Compound, Functional, Remark, Result
"ZnCr2O4(110) [Fd-3m]/BaSnO3(110) [Pm-3m] heterostructure, lattice match 2", ML-r2SCAN+rVV10 with HSE06 band edges, -, valence band lineup (ZnCr2O4 measured from BaSnO3) 1.25 eV
LaOCl(001) [P4/nmm]/GdNbO4(110) [C2/c] heterostructure, ML-r2SCAN+rVV10 with HSE06 band edges, 4f levels left out, valence band lineup (LaOCl measured from GdNbO4) -1.46 eV
ScAlN2(110) [Pmc21] [wurtzite (10-10)]/TiO2(110) [P42/mnm] heterostructure, ML-r2SCAN+rVV10 with HSE06 band edges, -, valence band lineup (ScAlN2 measured from TiO2) 1.48 eV
MnPS3(001) [C2/m]/MoSe2(0001) [P63/mmc] heterostructure, ML-r2SCAN+rVV10 with HSE06 band edges, -, valence band lineup (MnPS3 measured from MoSe2) -1.46 eV
B6P(01-12) [R-3m]/GaP(110) [F-43m] heterostructure, ML-r2SCAN+rVV10 with HSE06 band edges, -, valence band lineup (B6P measured from GaP) -0.88 eV
SrZnF4(112) [I41/a]/Ca4As2O(001) [I4/mmm] heterostructure, ML-r2SCAN+rVV10 with HSE06 band edges, -, valence band lineup (SrZnF4 measured from Ca4As2O) -5.64 eV
Sr3V2O8(0001) [R-3m]/Ga2O3(0001) [R-3c] heterostructure, ML-r2SCAN+rVV10 with HSE06 band edges, -, valence band lineup (Sr3V2O8 measured from Ga2O3) -0.01 eV
PbS(100) [Fm-3m]/La2O2S(01-11) [P-3m1] heterostructure, ML-r2SCAN+rVV10 with HSE06 band edges, -, valence band lineup (PbS measured from La2O2S) 1.66 eV